{"formula": "O9SiSn2Ta2", "sg": "No. 4", "case": "(100)-oriented surface, from the bulk band edges", "xc": "ML-HSE06", "ionization energy [eV]": 6.1}
{"formula": "CaFeLa2O6", "sg": "No. 2", "case": "(110)-oriented surface, from the bulk band edges", "xc": "ML-r2SCAN+U", "ionization energy [eV]": 4.1}
{"formula": "Hf9IrO24V2", "sg": "No. 24", "case": "(013)-oriented surface, from the bulk band edges", "xc": "ML-r2SCAN", "ionization energy [eV]": 5.7}
{"formula": "Mg3P2", "sg": "P-3m1", "case": "(10-11) surface, from the bulk band edges", "xc": "ML-r2SCAN+rVV10", "ionization energy [eV]": 3.9}
{"formula": "wurtz-stannite Ag2CdS4Si", "case": "(010)-oriented surface, from the bulk band edges", "xc": "ML-HSE06", "ionization energy [eV]": 6.1}
{"formula": "LaNbO2(SO3)2", "sg": "Cmce", "case": "(010) surface, from the bulk band edges", "xc": "ML-HSE06", "ionization energy [eV]": 7.1}
{"formula": "MnO48W7Y16", "sg": "No. 1", "case": "(001)-oriented surface, from the bulk band edges", "xc": "ML-r2SCAN", "ionization energy [eV]": 5.8}
{"formula": "BeMg3Te4", "sg": "No. 115", "case": "(001)-oriented surface, from the bulk band edges", "xc": "ML-r2SCAN+rVV10", "ionization energy [eV]": 6.2}